Rough figures, taken from calculations and perturbed at random

1. h-boron nitride, C–C complex (CN–CB): approximate HSE06 transition level ε(0/+) measured from the VBM 0.71 eV
2. wurtzite AlN in P63mc, Be on Al's site next to Ca on Al's site: approximate HSE06 (remark: the host may rearrange around Be_Al–Ca_Al(+1)) transition level ε(0/+) measured from the VBM 0.92 eV
3. zinc monoxide, Si–Al complex (SiZn–AlZn): approximate HSE06 pair binding energy (isolated defects minus complex) for neutral pair from neutral constituents -1.44 eV
4. baddeleyite-type hafnium(IV) oxide, Mg–Mg complex (MgHf–MgHf): approximate HSE06 (remark: the host may rearrange around Mg_Hf–Mg_Hf(+1); a lower state of Mg_Hf–Mg_Hf(+1) may be missing; the host may rearrange around Mg_Hf–Mg_Hf(0)) transition level ε(0/+) measured from the VBM 0.49 eV
5. HfSiO4 in I41/amd, N on O's site next to Y on Hf's site: approximate HSE06 pair binding energy (isolated defects minus complex) for Fermi energy at the conduction band edge -0.57 eV
6. wurtzite beryllium monoxide in P6_3mc, No. 186, H–vacancy complex (H_i–v_O): approximate HSE06 pair binding energy (isolated defects minus complex) for v_O^{×} + H_i′ ⇌ (v_O-H_i)′ 0.64 eV
7. monoclinic ZrO2 in P21/c, Ge on Zr's site next to a vacancy of O: approximate HSE06 pair binding energy (isolated defects minus complex) for neutral pair from neutral constituents 1.39 eV
8. α-aluminum(III) oxide, Ti–F complex (TiAl–FO): approximate HSE06 transition level ε(+/2+) measured from the VBM 3.47 eV
9. gallium mononitride, vacancy–Be complex (VGa–BeGa): approximate HSE06 (remark: Be_Ga–v_Ga(0) can rearrange into a lower defect; Be_Ga–v_Ga can rearrange into a lower defect) pair binding energy (isolated defects minus complex) for Be_Ga′ + v_Ga^{•} ⇌ (Be_Ga-v_Ga)^{×} 0.81 eV
10. 2H-tungsten(IV) selenide, P–O complex (PSe–OSe): approximate HSE06 pair binding energy (isolated defects minus complex) for neutral pair from neutral constituents 0.36 eV
11. quartz (silicon(IV) oxide) in P3_221, No. 154, F–C complex (F_i–C_Si): approximate HSE06 (remark: C_Si–F_i(0) can rearrange into a lower defect; C_Si–F_i can rearrange into a lower defect; F_i can rearrange into a lower defect) pair binding energy (isolated defects minus complex) for C_Si^{×} + F_i^{×} ⇌ (C_Si-F_i)^{×} 1.29 eV
12. bixbyite scandium sesquioxide, migration of the Mo interstitial, 2+ charge state, unpaired electrons: 2: approximate HSE06 E_mig for 3D diffusion 2.83 eV
13. rutile tin(IV) oxide, missing O atom (VO): approximate HSE06 transition level ε(0/+) measured from the VBM 2.3 eV
14. β-Ga2O3 in C2/m, Ca on Ga's site next to In on Ga's site: approximate HSE06 pair binding energy (isolated defects minus complex) for Ca_Ga^{•} + In_Ga^{×} ⇌ (Ca_Ga-In_Ga)^{•} -0.47 eV
15. fluorite calcium difluoride, O–La complex (OF–LaCa): approximate HSE06 pair binding energy (isolated defects minus complex) for neutral pair from neutral constituents 5.3 eV
16. sinoite (disilicon dinitride oxide), oxygen divacancy (VO–VO): approximate HSE06 pair binding energy (isolated defects minus complex) for Fermi energy at mid-gap 0.31 eV